Surrogate-model predictions

With ML-predicted HSE06 hybrid DFT, we obtain for a Cd–Te defect pair (Cd_Hf–Te_O) in o-hafnium oxide (Pca2₁, No. 29) a binding energy (positive if they attract) (Cd_Hf(-2) + Te_O(-1) → Cd_Hf–Te_O(-3)) of 0.46 eV.

With ML-estimated HSE06 hybrid DFT, we obtain for Cl on O's site next to Ta on Al's site in α-Al2O3 (R-3c) a binding energy (positive if they attract) (Cl_O(+1) + Ta_Al(-3) → Cl_O–Ta_Al(-2)) of 2.26 eV.

Calculations on an Al–Zn defect pair (Al_Ge–Zn_Ge) in germanium with surrogate HSE06 hybrid DFT yield a binding energy (positive if they attract) (between neutral defects) of -0.13 eV.

With ML-predicted HSE06 hybrid DFT, we obtain for a N–vacancy defect pair (N_O–V_Si) in α-quartz silica a binding energy (positive if they attract) (Fermi level at the valence band's top) of 4.84 eV.

Calculations on a C–Ga defect pair (C_Ga–Gaᵢ) in gallium arsenide with estimated HSE06 hybrid DFT yield a binding energy (positive if they attract) (C_Ga(+1) + Ga_i(+1) → C_Ga–Ga_i(+2)) of 1.27 eV.

Calculations on a N–Sn defect pair (N_C–Sn_Si) in β-silicon carbide with ML-estimated HSE06 hybrid DFT yield a binding energy (positive if they attract) (N_C(+1) + Sn_Si(0) → N_C–Sn_Si(+1)) of 0.1 eV.

With ML-estimated HSE06 hybrid DFT, we obtain for H on Ge's site next to Sn on Ge's site in zinc-blende SiGe (F-43m) (an ordered alloy) a binding energy (positive if they attract) (H_Ge(-1) + Sn_Ge(0) → H_Ge–Sn_Ge(-1)) of 0.53 eV.

Calculations on a P–vacancy defect pair (P_Hf–V_Hf) in monoclinic ordered Hf₀.₅Zr₀.₅O₂ (Pc, No. 7) (an ordered alloy) with ML-estimated HSE06 hybrid DFT yield a binding energy (positive if they attract) (Fermi level at mid-gap) of 1.69 eV.